Machine-learning estimates, not calculations

Ni(111) in contact with ZnWO₄(010) (wolframite type) / ML-r2SCAN+rVV10 (remark: this method failed a lab check: a work of adhesion's change between two substrates) / work of separation (WoS) 1.16 J/m^2